# Properties predicted by machine learning for possibly hypothetical materials (not calculations)

[ML-HSE] SiN (Pbca): formation energy = -0.94 eV per atom
[ML-r²SCAN] amorphous silicon yttrium lanthanum oxynitride (Y/(Si+Y+La) = 0.32, La/(Si+Y+La) = 0.12, N/(N+O) = 0.36) (remark: a learned potential made the glass): formation energy = -2.60 eV/atom
[ML-r²SCAN+rVV10 with HSE06 band edges] Co₂FeAl (100) contact to KSmS₂ (101̄4) (remark: this method failed a lab check; 4f levels left out): electron barrier = 0.58 eV
[ML-r²SCAN] C18H18N2O8 (P-1), at 300 K: isotopically pure lattice thermal conductivity = 1.67 W/(m K)
[ML-r²SCAN] Ca₂ZrCu₁₅ (P6/mmm): estimated band gap = 0.00 eV
[ML-r²SCAN] La2NiRuB2N2 (P-4m2): estimated band gap = 0.00 eV
[ML-r²SCAN] Ag3AuO2 (R-3m): electronic permittivity = 6.86
[ML-r²SCAN] VIr₃–SiGe (110) interface: interface energy = 0.27 J/m²
[ML-r²SCAN] Y₃MgAl (Cmcm): bulk modulus = 50.8 GPa
[ML-r²SCAN] Zr₂FeGa₂ (P3m1): estimated band gap = 0.00 eV
[ML-r²SCAN with HSE06's shift] a-B₀.₅₆Zn₀.₂₂Al₀.₁₂Ga₀.₁O₁.₃₉ (remark: a learned potential made the glass; this method failed a lab check): estimated Tauc gap = 5.18 eV
[ML-r²SCAN with HSE06 band edges] Nb₃In–silicon (001) interface, with C segregated at the interface (remark: this method failed a lab check): electron barrier = 0.38 eV